Estimates for ideal, clean interfaces

At the estimated r²SCAN+rVV10 level, an AlB2-type ThNi2(0001)/body-centered cubic W(100) stack shows a work of interfacial separation of 5.59 J/m2.